Estimated by a model fitted to DFT

* h-boron nitride, O–Be defect pair (O_N–Be_i): ML-predicted hybrid DFT (HSE06) complex binding energy (> 0 is attractive) for O_N^• + Be_i^•• → (O_N-Be_i)^••• -3.34 eV
* 2H-aluminium nitride, Ga–O defect pair (Ga_Al–O_i): surrogate hybrid DFT (HSE06) complex binding energy (> 0 is attractive) for Ga_Al^× + O_i^• → (Ga_Al-O_i)^• 0 eV
* rutile (titania), Nb–Sr defect pair (Nb_Ti–Sr_Ti): estimated hybrid DFT (HSE06) complex binding energy (> 0 is attractive) for Fermi level at the host's own trapped hole's level 0.09 eV
* monoclinic hafnium dioxide (space group P2_1/c), Be–Fe defect pair (Be_Hf–Fe_Hf): ML-predicted hybrid DFT (HSE06) complex binding energy (> 0 is attractive) for Be_Hf^× + Fe_Hf′ → (Be_Hf-Fe_Hf)′ 0.74 eV
* diamond cubic elemental silicon, Pd–Mn defect pair (Pd_Si–Mn_i): ML-hybrid DFT (HSE06) complex binding energy (> 0 is attractive) for Fermi energy at the valence band edge 0.52 eV
* 4H-SiC (space group P63mc), Ga on Si's site next to interstitial Mn: ML-predicted hybrid DFT (HSE06) complex binding energy (> 0 is attractive) for Ga_Si^× + Mn_i^•• → (Ga_Si-Mn_i)^•• 1.66 eV
* bixbyite yttrium(III) oxide, manganese substitutional on yttrium complexed with a titanium substitutional on yttrium: ML-hybrid DFT (HSE06) complex binding energy (> 0 is attractive) for Mn_Y′ + Ti_Y^• → (Mn_Y-Ti_Y)^× 0.55 eV
* theta-aluminium oxide, Ca–Mn defect pair (Ca_Al–Mn_Al): estimated hybrid DFT (HSE06) complex binding energy (> 0 is attractive) for Ca_Al^× + Mn_Al^• → (Ca_Al-Mn_Al)^• 0.96 eV
* β-Ga2O3 (space group C2/m), C on O's site next to interstitial Cr: estimated hybrid DFT (HSE06) complex binding energy (> 0 is attractive) for C_O^•••• + Cr_i^•• → (C_O-Cr_i)^•••••• -1.92 eV
* low quartz (silicon dioxide), B–Be defect pair (B_Si–Be_Si): estimated hybrid DFT (HSE06) complex binding energy (> 0 is attractive) for neutral defects 1.76 eV
* rutile germanium oxide, B–Ta defect pair (B_Ge–Ta_Ge): surrogate hybrid DFT (HSE06) complex binding energy (> 0 is attractive) for B_Ge^× + Ta_Ge^• → (B_Ge-Ta_Ge)^• 0.37 eV
* wurtzite beryllia (space group P6_3mc), Cu–vacancy defect pair (Cu_Be–V_Be): ML-predicted hybrid DFT (HSE06) complex binding energy (> 0 is attractive) for Cu_Be′ + V_Be′′ → (Cu_Be-V_Be)′′′ -0.99 eV
* hafnon (hafnium orthosilicate), Ge–N defect pair (Ge_Hf–N_i): surrogate hybrid DFT (HSE06) complex binding energy (> 0 is attractive) for Ge_Hf^× + N_i^•• → (Ge_Hf-N_i)^•• 1.21 eV
* 2H-WS2 (space group P63/mmc), Re on W's site next to Se on S's site: ML-predicted hybrid DFT (HSE06) complex binding energy (> 0 is attractive) for Re_W^• + Se_S^× → (Re_W-Se_S)^• -0.11 eV
* 2H-molybdenum(IV) sulfide (space group P6_3/mmc), Al–vacancy defect pair (Al_Mo–V_Mo): ML-estimated hybrid DFT (HSE06) complex binding energy (> 0 is attractive) for Al_Mo′ + V_Mo^× + h⁺ → (Al_Mo-V_Mo)^× 1.17 eV
* wurtzite gallium(III) nitride, Be–Cr defect pair (Be_Ga–Cr_i): ML-predicted hybrid DFT (HSE06) complex binding energy (> 0 is attractive) for Be_Ga′ + Cr_i^•• → (Be_Ga-Cr_i)^• 2.16 eV